Estimated by a model fitted to DFT

At the surrogate HSE06 level, a defect pair of a native oxygen interstitial and interstitial vanadium in monoclinic HfO2 (remark: shallow levels aren't counted) shows an E(-1/-2) - E_VBM of 4.57 eV.
According to surrogate r2SCAN, migration of interstitial zirconium in LaAlO3 [R-3c] (rhombohedral, charge +2) has a hopping barrier for long-range diffusion of 1.68 eV.
According to estimated HSE06, the C-on-Si substitution and the P_Si substitutional defect on neighbouring sites in silicon (remark: shallow levels aren't counted) has a thermodynamic charge transition level (0/-1) from the valence band of 0.89 eV.
According to ML-predicted HSE06, a nearest-neighbor pair of a vacant oxygen site and carbon substituting for lanthanum in A-La2O3 (remark: shallow levels aren't counted) has a ε(+3/+1) referenced to the valence band edge of 3.73 eV.
At the ML-estimated HSE06 level, Cd on the Ge sublattice as a nearest neighbour of Zr substituting for Ge in α-quartz GeO2 [P3121] shows an energy released by the reaction Cd_Ge(+1) + Zr_Ge(0) → Cd_Ge–Zr_Ge(+1) of 0.62 eV.
According to estimated HSE06, substitutional boron on the silicon sublattice next to interstitial oxygen in α-quartz SiO2 has a binding energy for E_F pinned at the conduction band's bottom of -1.65 eV.
According to ML-estimated r2SCAN, the -4 state of Ga-site Sr with an adjacent Ga vacancy in Ga2O3 [C2/m] (β-phase) has a migration barrier of 2.37 eV.
According to ML-HSE06, migration of interstitial Br in Cu2O [Pn-3m] (cuprite, charge -1) has a rate-limiting migration barrier of 0.24 eV.
According to surrogate HSE06, C on Al's site next to Se on O's site in α-Al2O3 has a binding energy evaluated at the valence band's top of 0.35 eV.
At the ML-predicted HSE06 level, W atom at an interstitial site in charge state +2 in TiO2 (anatase) shows a migration enthalpy of 1.95 eV.
According to ML-predicted HSE06, the Zn-on-Ga substitution adjacent to Be occupying one Ga site in InGaZnO4 [P2/m] (an ordered alloy) has a pair binding energy at total charge +1 of 0.51 eV.
According to estimated HSE06, Fe on Zr's site next to interstitial H in monoclinic ZrO2 [P21/c] has a binding energy of the pair in charge state +1 of 0.33 eV.
At the ML-HSE06 level, the Ga_As-Y_Ga pair in zinc-blende GaAs [F-43m] (remark: shallow levels aren't counted) shows a ε(0/-1) − E_V of 0.61 eV.
According to ML-predicted HSE06, a complex of a Si atom occupying an Al site and a Co atom at an interstitial site in wurtzite AlN (remark: shallow levels aren't counted) has a position of the +1/0 level above the VBM of 4.38 eV.
According to ML-predicted HSE06, Pt on C's site next to interstitial Fe in diamond has a binding energy for E_F pinned at mid-gap of 3.15 eV.
At the ML-estimated r2SCAN level, migration of interstitial Mn in HfZrO4 [Pc] (ordered ferroelectric, charge +3) shows a hopping barrier for long-range diffusion of 2.22 eV.
At the ML-estimated HSE06 level, substitutional Te on the As site next to Cu occupying one In site in CuAu-I ordered InGaAs2 [P-4m2] (an ordered alloy) shows a fixed-charge binding energy for Cu_In(-1) + Te_As(+1) → Cu_In–Te_As(0) of 0.61 eV.
At the ML-predicted HSE06 level, an interstitial F atom directly beside a single La atom replacing Si in 4H-SiC shows a binding energy associated with La_Si(0) + F_i(-1) → La_Si–F_i(-1) of 1.07 eV.
According to surrogate HSE06, N substituting for O next to S replacing an O atom in litharge-type SnO has a binding energy when E_F lies at the valence band's top of 0.45 eV.
According to ML-predicted HSE06, the F_N-Se_N pair in wurtzite GaN has a binding energy with pair and constituents neutral of 0.71 eV.
According to ML-HSE06, a complex of Be occupying one Sn site and the C interstitial at nearest-neighbour separation in rutile SnO2 has a binding energy for all-neutral constituents of 6.47 eV.
According to estimated HSE06, a single As atom replacing Ge in the first coordination shell of Zn substituting for Ge in diamond-cubic Ge [Fd-3m] has a pair binding energy for a Fermi level at the valence band's top of 0.87 eV.
At the ML-predicted HSE06 level, the Be-on-Zn substitution with Ga at a site normally held by Te as its nearest neighbour in zinc-blende ZnTe shows a binding energy (positive if they attract) (Be_Zn(0) + Ga_Te(-1) → Be_Zn–Ga_Te(-1)) of 0.15 eV.
At the ML-estimated r2SCAN level, Mo_B–V_B pair with charge 0 in zinc-blende BAs shows a migration energy of 3.92 eV.